## Be3MgS4 (space group P-43m), F_S
an ML model of the study of a defect (r²SCAN+rVV10, against HSE06's band edges, with one trapped carrier's self-interaction removed) results
remark: further charges may be stable
formation energy of the defect with the Fermi level at mid-gap, under growth conditions that favour it: 0.9 eV

## FeWSe4 (space group P-6m2)
ML-r2SCAN results
modulus of elasticity in shear: 21 GPa

## C13H12F3I5 (space group P-1)
ML-r²SCAN+rVV10 results
E_f: -0.2 eV/atom

## VCs2Se2Cl (space group C2/m)
ML-r²SCAN+rVV10 results
predicted E_gap: 0.9 eV

## glassy Ta-Ti-Hf-Si-O (cation ratio Ta:Ti:Hf:Si = 39:38:17:6)
ML-r2SCAN results
remark: a learned potential made the glass
static dielectric constant: 20

## Fe4HgS5 (space group R3m)
ML-r²SCAN+rVV10 results
isotropic average of the lattice thermal conductivity tensor at 300 K without isotopic disorder (phonon Boltzmann equation, r2SCAN meta-GGA): 2.2 W/m·K

## Ba2SrSc4Sb2Se12 (space group Pmmn)
ML-r2SCAN results
static dielectric constant κ: 28

## (101)-oriented Sn3Cu2Hf surface (space group I4/mmm)
ML-r2SCAN results
ΔE_O* (r2SCAN): -1.3 eV

## glassy Si-Al-La-Mg-O (cation ratio Si:Al:La:Mg = 68:16:11:5)
ML-r2SCAN results
remark: a learned potential made the glass
formation energy per atom: -3.0 eV/atom

## Cu2MgSiO5 (space group Cm)
ML-r²SCAN+U results
predicted E_gap: 1.8 eV

## Fddd TiSi2(010) on Immm Li2PdO2(011)
ML-r²SCAN+rVV10 with HSE06 band edges results
remark: this method failed a lab check
Schottky barrier height for electrons: 1.0 eV

## HfTlSb (space group P4/nmm)
ML-r2SCAN results
predicted E_gap: 0.0 eV